Task: estimate the ML-r2SCAN+rVV10, quasi-harmonic to first order result for Ca<sub>3</sub>La<sub>2</sub>N<sub>23</sub>Nb<sub>12</sub> [Immm].
Answer: direction-averaged linear expansion coefficient α<sub>L</sub>(300 K) computed with the r2SCAN functional 7.8 10⁻⁶/K

Task: estimate the ML-r2SCAN, quasi-harmonic to first order result for Ag<sub>2</sub>BeSiTe<sub>4</sub> [I-4].
Answer: direction-averaged linear expansion coefficient α<sub>L</sub>(300 K) computed with the r2SCAN functional 8.8 10⁻⁶/K